Machine-learning estimates, not calculations

surrogate r2SCAN+rVV10 gives an AuSn (0001) [P63/mmc]/FePt (001) [P4/mmm] junction an ideal work of separation of 3.45 J/m2.
surrogate r2SCAN+rVV10 gives a KHoS2 (0001) [R-3m]/CaH2 (001) [Pnma] junction an ideal work of separation of 0.28 J/m2.
surrogate r2SCAN+rVV10 gives a TlBiS2 (10-14) [R-3m]/MgO (100) [Fm-3m] junction an ideal work of separation of 0.47 J/m2.
surrogate r2SCAN+rVV10 predicts that an YCu5 (10-10) [P6/mmm]/Ti2AlN (0001) [P63/mmc] junction has an ideal work of separation of 3.65 J/m2.
surrogate r2SCAN+rVV10 gives a Cu2WS4 (001) [I-42m]/ZnS (100) [F-43m] junction an ideal work of separation of 0.42 J/m2.
surrogate r2SCAN+rVV10 predicts that a Nb3B4 (101) [Immm]/TaAs (001) [I41md] junction has an ideal work of separation of 5.04 J/m2.
surrogate r2SCAN+rVV10 predicts that Pnma HfSi(001) on Fm-3m NdSb(100) has an ideal work of separation of 1.41 J/m2.
surrogate r2SCAN+rVV10 gives a KMgF3 (100) [Pm-3m]/Cu2ZnGeTe4 (001) [I-4] junction an ideal work of separation of 0.37 J/m2.
surrogate r2SCAN+rVV10 gives a Sb (0001) [R-3m]/TiO (20-1) [C2/m] junction an ideal work of separation of 1.07 J/m2.
surrogate r2SCAN+rVV10 gives a La (001)/α-silicon nitride-type Si3N4 (10−10) stack (remark: this method failed its lab check) an ideal work of separation of 3.52 J/m2.
surrogate r2SCAN+rVV10 predicts that a K (110)/SrMoO4 (001) stack (remark: this method failed a lab check: a work of adhesion's change between two substrates) has an ideal work of separation of 0.52 J/m2.
surrogate r2SCAN+rVV10 predicts that a CdCN2 (01-12) [R-3m]/WO3 (001) [P4/nmm] junction has an ideal work of separation of 0.48 J/m2.